Values estimated by a neural network for possibly hypothetical materials (not simulated directly):

Li₂TeO₄ (Fddd, #70), at 300 K by ML-r2SCAN -> Cv-weighted anharmonic phonon linewidth as % of frequency 6.13
Gd₃In₅O₁₂ (Ia3̄d, #230) by ML-r2SCAN shifted to the HSE06 gap -> predicted onset–gap separation (E_onset − E_gap) 0.200 eV
NaLi₂ErI₆ (C2, #5) by ML-r2SCAN+rVV10 -> density-of-states mass md* for holes 2.64 m_0
GeTe₂ (P2₁/c, #14) by ML-r2SCAN+rVV10 -> vibrational free energy F_vib at T = 100 K 11.8 meV per atom
Ni4As2O9 (P-3c1) by ML-r2SCAN+U -> stiffness matrix element C12 148 GPa
Nb2TeFe3 (Cmmm) by ML-r2SCAN -> width of the photon-energy range with hyperbolic dispersion 0.000 eV
Y₂GeO₄F₂ (Pnma, #62), at 300 K by ML-r2SCAN -> Cv-weighted anharmonic phonon linewidth as % of frequency 1.69
ScIr2Pt2 (Immm) by ML-r2SCAN -> stiffness matrix element C12 194 GPa